Surrogate-model predictions

We ran ML-r²SCAN+rVV10 on hexagonal BaNiO3(10-10) on a cubic Ba2MgWO6(111) substrate and found that its work per unit area to separate the interface into two free surfaces is 1.62 J/m^2. When P63/mmc PtSn(10-10) on R-3m CdCl2(0001) is calculated with ML-r²SCAN+rVV10 (remark: this method failed a lab check: work of separation), the work per unit area to separate the interface into two free surfaces is 0.27 J/m^2. When pyrochlore Ca$_2$Nb$_2$O$_7$ (110) covered by cubic CeO$_2$ (110) is calculated with ML-r²SCAN+rVV10, the work per unit area to separate the interface into two free surfaces is 1.31 J/m^2. When Pbcn Mo2C(010) on R-3c Al2O3(01-12) is calculated with ML-r²SCAN+rVV10 (remark: this method failed a lab check: work of separation), the work per unit area to separate the interface into two free surfaces is 2.64 J/m^2. We ran ML-r²SCAN+rVV10 on Ccce AuSn4(001) on P4/mmm MnGa(001) and found that its work per unit area to separate the interface into two free surfaces is 2.45 J/m^2. When Pnma HfSi(110) on Pnma IrGe(001) is calculated with ML-r²SCAN+rVV10, the work per unit area to separate the interface into two free surfaces is 3.15 J/m^2. When rhombohedral LiRhO$_2$ (10$\bar{1}$4) covered by tetragonal ZrSiS (001) is calculated with ML-r²SCAN+rVV10 (remark: this method failed a lab check: work of separation), the work per unit area to separate the interface into two free surfaces is 0.81 J/m^2. When monoclinic TaTe$_2$ (20$\bar{1}$) covered by tetragonal NbPd$_3$ (112) is calculated with ML-r²SCAN+rVV10, the work per unit area to separate the interface into two free surfaces is 1.49 J/m^2. We ran ML-r²SCAN+rVV10 on orthorhombic BaPdS$_2$ (110) covered by cubic Ir (111) (remark: this method failed a lab check: work of separation) and found that its work per unit area to separate the interface into two free surfaces is 1.72 J/m^2. When hexagonal Sc$_5$Ge$_3$ (10$\bar{1}$1) covered by trigonal IrGe$_4$ (10$\bar{1}$0) is calculated with ML-r²SCAN+rVV10, the work per unit area to separate the interface into two free surfaces is 2.37 J/m^2. We ran ML-r²SCAN+rVV10 on cubic GaP (100) covered by pyrite-type PdAs$_2$ (100) (remark: this method failed a lab check: work of separation) and found that its work per unit area to separate the interface into two free surfaces is 1.45 J/m^2. When Pnma Sr2Sn(100) on I-42m Cu2ZnGeSe4(103) is calculated with ML-r²SCAN+rVV10, the work per unit area to separate the interface into two free surfaces is 1.56 J/m^2. When orthorhombic BaPd (010) covered by hexagonal WN (0001) is calculated with ML-r²SCAN+rVV10, the work per unit area to separate the interface into two free surfaces is 2.9 J/m^2. We ran ML-r²SCAN+rVV10 on orthorhombic Cu$_3$Ge (100) covered by tetragonal Nb$_3$B$_2$ (111) and found that its work per unit area to separate the interface into two free surfaces is 3.8 J/m^2. We ran ML-r²SCAN+rVV10 on rhombohedral Ni$_3$Se$_2$ (10$\bar{1}$1) covered by hexagonal NbN (10$\bar{1}$0) and found that its work per unit area to separate the interface into two free surfaces is 1.29 J/m^2. We ran ML-r²SCAN+rVV10 on cubic SrTiO$_3$ (110) covered by orthorhombic SrNbO$_3$ (100) (remark: this method failed a lab check: work of separation) and found that its work per unit area to separate the interface into two free surfaces is 3.11 J/m^2. When orthorhombic BiInO$_3$ (110) covered by cubic Co$_2$MnGa (100) is calculated with ML-r²SCAN+rVV10 (remark: this method failed a lab check: work of separation), the work per unit area to separate the interface into two free surfaces is 1.81 J/m^2. When hexagonal LaSeF (0001) covered by hexagonal Zr$_5$Al$_3$C (0001) is calculated with ML-r²SCAN+rVV10 (remark: this method failed a lab check: work of separation), the work per unit area to separate the interface into two free surfaces is 1.82 J/m^2. We ran ML-r²SCAN+rVV10 on cubic FeNi$_3$ (110) covered by tetragonal MoO$_2$ (101) and found that its work per unit area to separate the interface into two free surfaces is 2.58 J/m^2. When rhombohedral BiI$_3$ (0001) covered by cubic Na$_2$S (111) is calculated with ML-r²SCAN+rVV10, the work per unit area to separate the interface into two free surfaces is 0.31 J/m^2. When hexagonal LiO (10$\bar{1}$0) covered by cubic Yb (100) is calculated with ML-r²SCAN+rVV10 (remark: this method failed a lab check: work of separation), the work per unit area to separate the interface into two free surfaces is 4.49 J/m^2. When tetragonal ZnF$_2$ (100) covered by cubic CaTe (100) is calculated with ML-r²SCAN+rVV10, the work per unit area to separate the interface into two free surfaces is 0.65 J/m^2. We ran ML-r²SCAN+rVV10 on tetragonal Na$_2$HgO$_2$ (001) covered by tetragonal W$_5$Si$_3$ (100) (remark: this method failed a lab check: work of separation) and found that its work per unit area to separate the interface into two free surfaces is 2.29 J/m^2. We ran ML-r²SCAN+rVV10 on rhombohedral SnSb$_2$Te$_4$ (0001) covered by β-PbF$_2$ (110) and found that its work per unit area to separate the interface into two free surfaces is 0.23 J/m^2.